Within ML-r2SCAN+rVV10, P-421m BaTe3(001) on F-43m GaP(100) is found to have an interface dipole potential of -0.53 eV.